# A fitted model's guesses for known or invented materials (not simulated directly)

ML-r2SCAN+U run on Cu3MgCaO5 (#53) finished: estimated band gap = 1.34 eV
ML-DFT (r2SCAN) run on Pt5P3 (#1) finished: estimated band gap = 0.00 eV
ML-r2SCAN+rVV10 run on Cs4H2Te (#65) finished: estimated band gap = 2.32 eV
ML-r2SCAN+rVV10 run on KYMnS3 (#63) finished: estimated band gap = 2.12 eV
ML-DFT (r2SCAN) run on La7YZr4Zn4O24 (#15) finished: estimated band gap = 4.04 eV
ML-SCAN run on Zr4TiN5 (P63mc) finished: estimated band gap = 0.00 eV
ML-DFT (r2SCAN) run on Li4NiRh2 (R-3m) finished: estimated band gap = 0.00 eV
ML-r2SCANh run on Mg3B2N4 (#52) finished: estimated band gap = 4.03 eV
ML-DFT (r2SCAN) run on Y4Pd3Cu (#25) finished: estimated band gap = 0.00 eV
ML-DFT (r2SCAN) run on Ag6Mg4TaAsO12 (#12) finished: estimated band gap = 1.29 eV
ML-r2SCAN+rVV10 run on AlTa4Se8 (#216) finished: estimated band gap = 0.00 eV
ML-r2SCAN+U run on Ba2NpMoO6 (#12) finished: estimated band gap = 1.20 eV